Surrogate-model predictions

formula  functional  remark  ideal work of separation [J/m2]
Pm-3m HfIr3(100) on Pnma BaCO3(101)  ML-r2SCAN+rVV10  this method failed a lab check: work of separation  1.14
P6₃/mmc strontium(10-11) on top of P-3m1 SrMg₂As₂(0001)  ML-r2SCAN+rVV10  this method failed a lab check: work of separation  0.82
I4₁md niobium arsenide (001) on top of P4/mbm Hf₃Si₂(100)  ML-r2SCAN+rVV10  -  3.99
P4₂/mnm ruthenium dioxide (100) on top of Ama2 Sr₂GeSe₄(100)  ML-r2SCAN+rVV10  this method failed a lab check: work of separation  0.61
Fd-3m YNi₂(111) on top of I-4 Ti₃Ge(110)  ML-r2SCAN+rVV10  -  2.92
I4/mcm pentaniobium trisilicide (110) on top of Fm-3m cobalt(100)  ML-r2SCAN+rVV10  -  4.47
P4₂/mnm molybdenum dioxide (101) on top of Fd-3m SrPd₂(111)  ML-r2SCAN+rVV10  -  2.49
R-3m bismuth(0001) on top of R-3m PtTe(0001)  ML-r2SCAN+rVV10  -  0.48
Pnma Sb2S3(100) on F-43m GaP(100)  ML-r2SCAN+rVV10  -  0.47
P4₃2₁2 zinc diphosphide (001) on top of P4₂/mmc platinum(II) sulfide (101)  ML-r2SCAN+rVV10  -  1.31
Pm-3m BaMoO₃(100) on top of Pmmn copper germanide (001)  ML-r2SCAN+rVV10  -  1.66
Fd-3m LiGa(111) on Fm-3m Pt(111)  ML-r2SCAN+rVV10  -  2.73
Pm-3m TmIn₃(111) on top of Fd-3m TiW(111) [bcc (111)]  ML-r2SCAN+rVV10  -  3.03
P63/mmc AuSn(10-11) on Pmn21 WTe2(001)  ML-r2SCAN+rVV10  -  0.58
P4/nmm BiOCl(001) on I4/mcm AgAuF4(100)  ML-r2SCAN+rVV10  -  0.27
C2/m CuAl(11-2) on P4/mbm Mo3B2(201)  ML-r2SCAN+rVV10  -  4.09
P4/mmm MnGa(001) on top of P6₃/mcm Zr₅Si₃(10-10)  ML-r2SCAN+rVV10  -  3.79
P63/mmc Sr(10-10) on Pnnm PtGe2(110)  ML-r2SCAN+rVV10  -  1.93
Pm-3m NbIr₃(111) on top of Fm-3m Co₂FeAl(110)  ML-r2SCAN+rVV10  -  4.73
P-31c Ti₃O(0001) on top of P6₃/mmc lithium niobite (0001)  ML-r2SCAN+rVV10  this method failed a lab check: work of separation  1.09
Fd-3m MgCu₂(111) on top of Pnma nickel germanide (011)  ML-r2SCAN+rVV10  -  2.57
P6₂22 niobium digermanide (0001) on top of P4₂/mnm iron trigallide (111)  ML-r2SCAN+rVV10  this method failed a lab check: work of separation  2.45
P213 RuGe(100) on P212121 ZnO2H2(101)  ML-r2SCAN+rVV10  -  0.87
P6₃/mmc AlTi₄N₃(0001) on top of Pm-3m FeCo(110)  ML-r2SCAN+rVV10  -  5.15
Fm-3m zirconium nitride (100) on top of Pm-3m MgPd(111)  ML-r2SCAN+rVV10  -  2.16
P4₂/mnm chromium dioxide (110) on top of Pm-3m HoRh(110)  ML-r2SCAN+rVV10  -  3.3
P4₂/mnm titanium dioxide (101) on top of R-3c scandium borate (10-11)  ML-r2SCAN+rVV10  -  1.04
Pnma Ir₂Si(001) on top of F-43m ScPtSb(110)  ML-r2SCAN+rVV10  this method failed a lab check: work of separation  2.74
R32 trinickel diselenide (10-11) on top of R-3m Ba₃As₂O₈(0001)  ML-r2SCAN+rVV10  this method failed a lab check: work of separation  0.32
Immm V₃B₄(001) on top of P4/nmm NaMgAs(101)  ML-r2SCAN+rVV10  this method failed a lab check: work of separation  1.54
P6₃/mmc titanium(10-10) on top of I4₁/amd tin(110)  ML-r2SCAN+rVV10  -  3.18
P-6m2 indium monoselenide (0001) on top of P-3m1 lanthanum oxide (0001)  ML-r2SCAN+rVV10  -  0.38